formula	theory	valence-band offset (ScNbO4 minus BaMoO4) [eV]
tetragonal BaMoO4(112) with a monoclinic ScNbO4(010) overlayer	ML-r²SCAN+rVV10 with HSE06 band edges	0.5